# Properties predicted by machine learning for possibly hypothetical materials

* CaLa2SbN in P-42m: ML-r2SCAN+rVV10 plasma frequency ωp 3.6 eV
* Ca3Ta6Si4O26 in P-62m, at 300 K: ML-DFT-r2SCAN lattice thermal conductivity κl in the absence of isotopic disorder 1.7 W/mK
* Al5PtSi2 in I4/mcm, (001) surface: ML-DFT-PBEsol surface energy σ 1.1 J/m2
* ordered K0.5Na0.25Rb0.25F in I4/m: ML-DFT-HSE06 predicted band gap Eg 8.1 eV
* MoFe17NiAs10 in P2: ML-DFT-r2SCAN plasma frequency ωp 1.6 eV
* Si0.625Ge0.375/GaAs on Si0.875Sn0.125(001): ML-HSE06+SOC (remark: this method failed a lab check) VBO (Si0.625Ge0.375 relative to GaAs) 0.0 eV
* BaIn3Ge in P21/m: ML-DFT-r2SCAN modulus of rigidity (G) 19 GPa
* Hf(SiN2)2 in R-3: ML-DFT-r2SCAN modulus of rigidity (G) 75 GPa
* Li2BeI4 in I-4: ML-DFT-HSE06 predicted band gap Eg 5.1 eV
* junction between Al0.875Ga0.125As0.1875Sb0.8125 and GaSb grown on GaSb(001): ML-HSE06+SOC (remark: this method failed a lab check) VBO (Al0.875Ga0.125As0.1875Sb0.8125 relative to GaSb) -0.5 eV
* Ag5VO5 (100) in Pbcm, from the bulk band edges: ML-DFT-r2SCAN E_vac − E_VBM 5.7 eV
* FrCsRb4O2 in C2/c: ML-DFT-HSE06 predicted band gap Eg 0.0 eV
* monolayer MoSi2N4 on TaN(100): ML-r2SCAN+rVV10 work of adhesion W_adh for rigid separation 0.9 J/m2
* CuSbOTe in C2/m, neutral O vacancy, O-rich: ML-DFT-PBEsol formation energy E_f 3.0 eV
* Pt in Fm-3m, cadmium dissolved at low concentration: ML-DFT-r2SCAN enthalpy of solution from the pure element -1.0 eV
* SnPb5Se4S2 in C2/m: ML-r2SCAN and r2SCAN+rVV10 low-frequency dielectric constant 153